- YScCo21B6 [Fm-3m]: ML-r2SCAN meta-GGA modulus of elasticity in shear 86 GPa
- K2Ca2(SO4)3 [P213]: ML-r2SCAN meta-GGA modulus of elasticity in shear 20.3 GPa
- HfCr2CuF12 [#5]: ML-r2SCAN+U modulus of elasticity in shear 36.6 GPa
- C12H10CrO6 [#4]: ML-r2SCAN meta-GGA modulus of elasticity in shear 5.6 GPa